Estimated by a model fitted to DFT

Crystal, Theory, Remark, Work of separation per unit area [J/m^2]
Pm-3m TmIn3(110) on top of Fm-3m silver(111), ML-r²SCAN+rVV10, -, 1.77
P21/m hafnium triselenide (001) on top of I4/mmm barium orthoplumbate (110), ML-r²SCAN+rVV10, -, 0.42
P4/mmm MnIr(112) on top of I4/mmm bismuth oxytelluride (103), ML-r²SCAN+rVV10, this method failed a lab check: work of separation, 1.88
Fm-3m magnesium germanide (110) on top of Fd-3m carbon(111), ML-r²SCAN+rVV10, -, 3.01
P42/mnm TiO2(100) on P-3m1 BaMg2As2(10-11), ML-r²SCAN+rVV10, -, 0.68
P6/mmm YCu5(11-21) on Pm-3m HoRh(111), ML-r²SCAN+rVV10, -, 3.22
C2/m TiO(20-1) on R-3m As(0001), ML-r²SCAN+rVV10, -, 1.41
P63/mmc titanium(0001) on top of R-3m Ti5Al2C3(0001), ML-r²SCAN+rVV10, -, 4.42
P63/mmc barium nickelate (11-20) on top of Pn-3m silver oxide (100), ML-r²SCAN+rVV10, -, 1.33
Pm-3m SrHg(110) on top of Pm-3m ScPt(110), ML-r²SCAN+rVV10, -, 1.61
Im-3m vanadium(110) on top of Fd-3m YNi2(111), ML-r²SCAN+rVV10, -, 3.46
P4/mbm Hf3Si2(111) on Pnnm CuSe2(001), ML-r²SCAN+rVV10, -, 3.76
Pm-3m VRh3(100) on top of I4/mmm barium peroxide (001), ML-r²SCAN+rVV10, this method failed a lab check: work of separation, 4.27
P-6m2 LiPd(0001) on top of Pnma TlAgTe(001), ML-r²SCAN+rVV10, this method failed a lab check: work of separation, 1.45
R32 nickel subsulfide (10-11) on top of F-43m zinc selenide (110), ML-r²SCAN+rVV10, this method failed a lab check: work of separation, 0.45
Fd-3m MgCu2(111) on top of R-3m diyttrium carbide (0001), ML-r²SCAN+rVV10, -, 2.88
P6/mmm scandium diboride (11-20) on top of Fm-3m copper(100), ML-r²SCAN+rVV10, -, 3.45
Fm-3m Ca(110) on Pm-3m ZrIr3(111), ML-r²SCAN+rVV10, -, 2.56
Fm-3m actinium(100) on top of Fm-3m strontium selenide (100), ML-r²SCAN+rVV10, this method failed a lab check: work of separation, 0.66
Pm-3m VTc(110) on top of P6/mmm titanium diboride (10-12), ML-r²SCAN+rVV10, -, 5.05
Cmcm niobium monoboride (001) on top of Fm-3m dysprosium dihydride (111), ML-r²SCAN+rVV10, -, 2.51
Pnma strontium zinc oxide (001) on top of Fd-3m carbon(111), ML-r²SCAN+rVV10, -, 3.14
P4/nmm LaSF(001) on P63/mmc InGaO3(0001), ML-r²SCAN+rVV10, -, 0.88
P4/mbm Hf3Si2(100) on top of Pmn21 Ag3PSe4(110), ML-r²SCAN+rVV10, this method failed a lab check: work of separation, 2.79